Calculated results with some random noise added

β-silicon nitride, vacancy-Hf pair (V_N–Hf_Si)
functional: approximate HSE06
(3-/2-) thermodynamic transition level below the conduction band edge: 0.35 eV

rutile germanium dioxide (space group P4_2/mnm), vacancy-assisted diffusion of substitutional Nb on Ge sites, triply negative
functional: approximate r2SCAN
migration barrier along [0 0 1]: 4.31 eV

diamond cubic Si (space group Fd-3m), Al on Si's site next to B on Si's site
functional: approximate HSE06
remark: Al_Si–B_Si(0) may not be converged
(1-/0) thermodynamic transition level below the conduction band edge: 0.6 eV

fluorite calcium fluoride, vacancy-vacancy pair (V_Ca–V_Ca)
functional: approximate HSE06
remark: v_Ca–v_Ca(-3) may not be converged
E_bind (positive = bound) for V_Ca²⁻ + V_Ca¹⁻ → (V_Ca-V_Ca)³⁻: -0.28 eV

cubic yttrium oxide, F-F pair (F_O–F_O)
functional: approximate HSE06
E_bind (positive = bound) for neutral pair from neutral constituents: 0.39 eV

θ-alumina (space group C2/m), interstitial Ge diffusion, net charge 0
functional: approximate HSE06
migration barrier along [0 1 0]: 0.41 eV

monoclinic HfO2 (space group P21/c), F on O's site next to N on O's site
functional: approximate HSE06
(0/3+) thermodynamic transition level above the valence band edge: 2.23 eV

diamond-cubic germanium (space group Fd-3m), interstitial N diffusion, singly negative
functional: approximate r2SCAN
remark: At the lowest form or the saddle a carrier is only weakly bound, and spreads over much of the supercell
3D migration energy barrier Em: 0.81 eV

wurtzite gallium nitride (space group P6_3mc), Li-Be pair (Li_Ga–Be_Ga)
functional: approximate HSE06
remark: the host may rearrange around Be_Ga–Li_Ga(0)
E_bind (positive = bound) for neutral pair from neutral constituents: 0.88 eV

HfZrO4 (HZO) (space group Pc), W-F pair (W_Hf–F_O), an ordered alloy
functional: approximate HSE06
(1+/2+) thermodynamic transition level above the valence band edge: 3.06 eV

bulk 2H-molybdenum disulfide (space group P6_3/mmc), interstitial Be diffusion, doubly positive
functional: approximate r2SCAN
migration barrier within the (0 0 1) plane: 0.21 eV

zinc-blende GaAs (space group F-43m), vacancy of As next to interstitial H
functional: approximate HSE06
remark: v_As–H_i(-2) can rearrange into a lower defect; v_As–H_i can rearrange into a lower defect
(2-/0) thermodynamic transition level above the valence band edge: 0.99 eV

wurtzite aluminum nitride (space group P6_3mc), N-Hf pair (N_i–Hf_Al)
functional: approximate HSE06
E_bind (positive = bound) for EF = Ev + Eg/2: 1.59 eV

monoclinic ZrO2 (space group P21/c), Ga on Zr's site next to Mg on Zr's site
functional: approximate HSE06
remark: the host may rearrange around Ga_Zr–Mg_Zr(-1)
(3-/1-) thermodynamic transition level above the valence band edge: 1.75 eV

hexagonal lanthanum oxide, Hf-Hf pair (Hf_La–Hf_La)
functional: approximate HSE06
(0/2+) thermodynamic transition level below the conduction band edge: 0.74 eV

alpha-quartz silica, Zr-Ga pair (Zr_Si–Ga_Si)
functional: approximate HSE06
remark: the host may rearrange around Ga_Si–Zr_Si(+1)
E_bind (positive = bound) for Ga_Si¹⁺ + Zr_Si⁰ → (Ga_Si-Zr_Si)¹⁺: 0.46 eV

α-SnO (space group P4/nmm), K on Sn's site next to a vacancy of Sn
functional: approximate HSE06
E_bind (positive = bound) for p-type limit, EF = Ev: -0.05 eV

rutile titanium dioxide (space group P4_2/mnm), vacancy-Mg pair (V_O–Mg_Ti)
functional: approximate HSE06
remark: sensitive to the host's soft mode
E_bind (positive = bound) for EF = Ev + Eg/2: 0.14 eV

B1 magnesium oxide, vacancy-B pair (V_Mg–B_Mg)
functional: approximate HSE06
(0/1+) thermodynamic transition level above the valence band edge: 0.73 eV

TiC (space group Fm-3m), Cr migration by the vacancy mechanism, rock-salt, on Ti's site, paired with a vacancy of Ti
functional: approximate r2SCAN
remark: The search reached its limit of time before it had tried every likely hop, so a lower path is likelier than usual; The C atoms round a vacancy of Ti can bond to each other in many ways, of which a search meets only some
3D migration energy barrier Em: 6.42 eV

beta-gallium oxide, vacancy-Zn pair (V_Ga–Zn_Ga)
functional: approximate HSE06
remark: Zn_Ga–v_Ga can rearrange into a lower defect; v_Ga(+1) can rearrange into a lower defect; the host may rearrange around v_Ga(+1); v_Ga can rearrange into a lower defect
E_bind (positive = bound) for Zn_Ga¹⁻ + V_Ga¹⁺ → (Zn_Ga-V_Ga)⁰: 0.14 eV

InGaZnO4 (IGZO) (space group P2/m), N-F pair (N_O–F_O), an ordered alloy
functional: approximate HSE06
remark: F_O–N_O(+4) may not be converged
(3+/4+) thermodynamic transition level above the valence band edge: 0.63 eV

cassiterite (tin dioxide), H-vacancy pair (H_i–V_O)
functional: approximate HSE06
remark: the atom fills the vacancy
E_bind (positive = bound) for V_O⁰ + H_i¹⁺ → (V_O-H_i)¹⁺: 0.97 eV

cuprite cuprous oxide, Zn-Cl pair (Zn_Cu–Cl_O)
functional: approximate HSE06
(0/1+) thermodynamic transition level above the valence band edge: 0.59 eV